According to ML-r²SCAN, intermetallic Ta2Ti8Nb7Ir14 [P4/mmm] has an estimated energy gap including spin-orbit interaction of 0.00 eV.
At the ML-HSE level, gallium tantalum bromide (GaTaBr2) [P-6m2] shows an estimated energy gap including spin-orbit interaction of 0.20 eV.